# Predictions of a model fitted to DFT for materials that may not exist (not calculations)

a C49-TiSi2 contact to AlGaSb2(110) was studied in ML-r²SCAN, where its interfacial energy per unit area (γ_int) equals 1.14 J m-2.